Compound & Symmetry & Method & Remark & Estimated band gap [eV] \\
\hline
AuAlTeSe & Cc, No. 9 & ML-GW (G0W0 from r2SCAN) & - & 2.35 \\
Ca6Ta6NbBiO25 & I222 & ML-HSE06 & - & 4.23 \\
HeSiO2 & R-3c & ML-DD-RSH-CAM with spin-orbit coupling & - & 10.78 \\
BaSrCaPtO6 & Cmcm & ML-HSE06 & - & 0.13 \\
Sr2H3B5O11 & C2, No. 5 & ML-DD-RSH-CAM & - & 9.86 \\
Rb2TaNiS4 & Fddd, No. 70 & ML-HSE06 & - & 2.44 \\
AuInSe2 & Ibam, No. 72 & ML-HSE06 & - & 1.83 \\
FeCrTe5 & Pnnm, No. 58 & ML-HSE06 & - & 0.00 \\
TiSnF8 & Cmmm, No. 65 & ML-HSE06 & - & 5.85 \\
SnSb2 & P4/nmm, No. 129 & ML-HSE06 & - & 0.00 \\
Ir2CrSb & I4/mmm & ML-HSE06 & - & 0.00 \\
CaFe2CuO4 & C2/c, No. 15 & ML-HSE06 & - & 1.95 \\
KCl3 (potassium trichloride) & Pnma, No. 62 & ML-G0W0 with spin-orbit coupling & - & 5.51 \\
Na3HgSO4 & P1 & ML-HSEsol & - & 3.25 \\
TlTmSiS4 & P212121, No. 19 & ML-GW (G0W0 from r2SCAN) & 4f levels left out & 4.04 \\
MgBeTe2 & P-4m2 & ML-GW (G0W0 from HSE06) & - & 3.49 \\
B2CSe & I-42d, No. 122 & ML-evGW0 & - & 2.38 \\
ordered Ba0.5Ca0.5TiO3 & Amm2, No. 38 & ML-HSE06 & - & 3.75 \\
Bi5TiVWO15 & C2, No. 5 & ML-HSE06 & - & 3.51 \\
Ca6AsP2I3 & C2/m, No. 12 & ML-HSE06 & - & 2.33 \\
SrYBaAu & F-43m, No. 216 & ML-HSE06 & - & 0.00 \\
PtRhCu & P3m1 & ML-HSE06 & - & 0.00 \\
CoRu3Sb9Te3 & R3, No. 146 & ML-HSE06 with spin-orbit coupling & - & 0.57 \\
SrZn2Al & Cmcm & ML-HSE06 & - & 0.00 \\
BaAgNbS4 & P21/c, No. 14 & ML-HSE06 & - & 2.64 \\
ordered CaSn0.5Si0.5P2 & P-1, No. 2 & ML-HSE06 & - & 1.58 \\
Cr3SeI8 & C222, No. 21 & ML-HSE06 & - & 0.15 \\
K2Cu2(SeO3)3 & P21/c, No. 14 & ML-HSE06 & - & 3.55 \\
La5CuTi2O7S5 & Pnma & ML-DD-r2SCANH with spin-orbit coupling & - & 2.41 \\
Ni2Ge3O8 & P4332, No. 212 & ML-HSE06 & - & 4.35 \\
Ba2USN2O & C2/c, No. 15 & ML-HSE06 & - & 2.40 \\
Ca2LaFeO6 & Fm-3m, No. 225 & ML-HSE06 & - & 2.10 \\